A fitted model's guesses (not simulated directly):

Q: What does ML-HSE give for the (11-1) surface of Cs3BiTe3 (C2/c) (from the bulk band edges)?
A: The conduction band minimum below the vacuum level is 2.12 eV.

Task: estimate the ML-r²SCAN result for the (0 0 1) face of Ca$_3$Al$_8$IrO$_{16}$ (Cm, No. 8) (from the bulk band edges).
Answer: conduction band minimum below the vacuum level 2.39 eV

Q: What does ML-HSE give for the (1 0 0) face of cesium chloride (CsCl) (Fm$\bar{3}$m, No. 225) (from the bulk band edges)?
A: The conduction band minimum below the vacuum level is 0.47 eV.

Task: estimate the ML-r²SCAN result for the (0 0 1) face of Ba$_4$Hf$_3$TiO$_{12}$ (P4/mmm, No. 123) (from the bulk band edges).
Answer: conduction band minimum below the vacuum level 1.60 eV